Formula  Space group  Functional  Formation energy [eV per atom]
LaPd₃B₃  R-3  ML-r2SCAN  -0.48